Task: estimate the ML-r2SCAN, from the Fermi surface result for triclinic intermetallic AlBi3Rh5W (space group P-1, #2).
Answer: mean plasma frequency 3.0 eV

Q: What does ML-LDA give for rhombohedral intermetallic MnCr2Ga6Fe3 (space group R-3m, #166)?
A: The predicted band gap is 0.0 eV.

Q: What does ML-r2SCAN give for a dilute solid solution of palladium in cubic Mo (space group Im-3m, #229)?
A: The heat of solution from its element is 1.0 eV.

Q: What does ML-r2SCAN give for tetragonal Ti3O4 (titanium oxide) (space group I4/mmm, #139)?
A: The predicted band gap is 0.0 eV.

Task: estimate the ML-r2SCAN result for monoclinic Na3Li2Ag3Sn4O12 (space group P2_1/m, #11).
Answer: mean electron mass 0.4 electron masses

Q: What does ML-r2SCAN+rVV10 with HSE06 band edges give for an antimony vacancy defect in orthorhombic Ca3AlSb3 (calcium aluminum antimonide) (space group Cmce, #64) (in the growth that favours it most) (remark: further charges may be stable)?
A: The formation energy with Fermi level in mid gap is 1.6 eV.

Task: estimate the ML-r2SCAN result for orthorhombic Ti10NbIn2N10 (titanium niobium indium nitride) (space group Pnma, #62).
Answer: bulk modulus 218 GPa

Task: estimate the ML-r2SCAN result for trigonal Ra3MgTa2O9 (radium magnesium tantalum oxide) (space group P-3m1, #164).
Answer: hole mass 2.3 m_e

Task: estimate the ML-HSE06 result for monoclinic Ce(TeO3)2 (space group P2_1/c, #14).
Answer: predicted band gap 2.9 eV

Q: What does an ML model of a dielectric-dependent hybrid + spin-orbit coupling give for the junction between BaHfxGe1−xO3 (x = 0.25) and BiYO3, pseudomorphic on LaScO3(001) (remark: this method failed a lab check)?
A: The hole barrier from the first layer into the second is -1.2 eV.

Task: estimate the ML-r2SCAN+rVV10 with HSE06 band edges result for I4/mmm In(110) on C2/m CuNbO3(021) (remark: this method failed a lab check).
Answer: electron barrier 0.3 eV

Q: What does ML-r2SCAN give for the rhombohedral intermetallic Mg2IrZn3(11-20) surface (space group R-3m, #166)?
A: The surface energy is 1.4 J/m².

Q: What does ML-r2SCAN give for the monoclinic YAg4SnSb2Te8(0 1 1) surface (space group C2/m, #12)?
A: The surface energy is 0.3 J/m².

Q: What does ML-r2SCAN give for Cu4Au5Al (space group P4/mmm)?
A: The plasma frequency is 7.8 eV.

Task: estimate the ML-r2SCAN result for the (010) surface of BaGd2Si2S8 (space group Cc).
Answer: surface energy 0.5 J/m²

Task: estimate the ML-r2SCAN and r2SCAN+rVV10 result for monoclinic SO(P2O7) (space group P2/m, #10).
Answer: static permittivity 4.9

Task: estimate the ML-r2SCAN+rVV10 result for K2RbNbTe4 (space group I-42m).
Answer: predicted band gap 1.2 eV

Task: estimate the ML-HSE06 result for the (001) surface of RaVO3Cl (space group Pnma) (from the bulk band edges).
Answer: ionization potential 7.7 eV

Q: What does ML-HSE06 + spin-orbit coupling give for the junction between Al0.0625Ga0.9375As0.0625Sb0.9375 and AlxGa1−xSb (x = 0.125), pseudomorphic on InAs(001) (remark: this method failed a lab check)?
A: The electron barrier from the first layer into the second is 0.1 eV.

Q: What does ML-r2SCAN+D3 give for amorphous Ga33As21Te32S14 (remark: a learned potential made the glass)?
A: The formation energy is -0.3 eV/atom.

Q: What does ML-GW (G₀W₀@r2SCAN) give for orthorhombic Pt2SiS2 (space group Pbcn, #60)?
A: The predicted band gap is 1.0 eV.

Q: What does ML-r2SCAN give for a TcSc/a-HfO2 stack (remark: a learned potential made the glass)?
A: The unrelaxed work of separation is 3.8 J/m².

Task: estimate the ML-r2SCAN result for orthorhombic AgHg2PS4 (space group Pmn2_1, #31) (at 300 K).
Answer: isotopically pure lattice thermal conductivity 0.4 W/(m K)

Q: What does ML-r2SCAN+rVV10 with HSE06 band edges give for Na(110) in contact with CaO(110)?
A: The electron barrier is 1.5 eV.